A fitted model's guesses for known or invented materials:

ML-r2SCAN+rVV10 gives ordered Ba₀.₂Sr₀.₈S (#71) (remark: without LO-TO splitting) an ω_max(Γ) of 259 1/cm.